Machine-learning estimates, not calculations

* P-62m Pd2Si(10-10) on Cmmm Nb5B6(010): ML-estimated r²SCAN+rVV10 interface separation energy 4.1 J/m2